Q: What does ML-r2SCAN meta-GGA give for YFe2Al9 (P6/mmm)?
A: The max. plasma freq. is 2.46 eV.

Q: What does ML-r2SCAN meta-GGA give for Mg2CaPt7B2 (R-3m)?
A: The max. plasma freq. is 4.17 eV.

Q: What does ML-r2SCAN meta-GGA give for BaGaGe (P-6m2)?
A: The max. plasma freq. is 4.21 eV.

Task: estimate the ML-r2SCAN meta-GGA result for Sr5Hf2ZrTi2 (P4/mmm, No. 123).
Answer: max. plasma freq. 2.20 eV

Task: estimate the ML-r2SCAN+rVV10 result for La4Bi3Se (P2/c, No. 13).
Answer: max. plasma freq. 2.98 eV

Task: estimate the ML-r2SCAN meta-GGA result for Y21Ti6TlPd5Se7 (P4mm, No. 99).
Answer: max. plasma freq. 2.10 eV

Task: estimate the ML-r2SCAN meta-GGA result for Sr3Li2Ga3Ir2Rh2 (P4_2/nnm, No. 134).
Answer: max. plasma freq. 3.33 eV

Task: estimate the ML-r2SCAN meta-GGA result for V2Ni9Sc (P4/mmm, No. 123).
Answer: max. plasma freq. 2.45 eV

Task: estimate the ML-r2SCAN meta-GGA result for Ti2Cr2AlC3 MAX phase.
Answer: max. plasma freq. 2.48 eV

Task: estimate the ML-r2SCAN meta-GGA result for CaPtSn2 (Cmcm).
Answer: max. plasma freq. 4.77 eV

Q: What does ML-r2SCAN+U give for Hf2ZrO (Cmmm, No. 65)?
A: The max. plasma freq. is 4.80 eV.

Task: estimate the ML-r2SCAN+U+rVV10 result for Mn13Ag7O17F19 (P1).
Answer: max. plasma freq. 0.90 eV

Q: What does ML-r2SCAN meta-GGA give for Y3PtSbAuIn3 (R-3, No. 148)?
A: The max. plasma freq. is 2.79 eV.

Q: What does ML-r2SCAN meta-GGA give for Pr2Zn2Sn (Immm)?
A: The max. plasma freq. is 4.01 eV.

Q: What does ML-r2SCAN meta-GGA give for Ca2Pt3AgSi4 (P-4m2)?
A: The max. plasma freq. is 5.61 eV.

Task: estimate the ML-r2SCAN meta-GGA result for SrCoAs2 (Pnma, No. 62).
Answer: max. plasma freq. 2.75 eV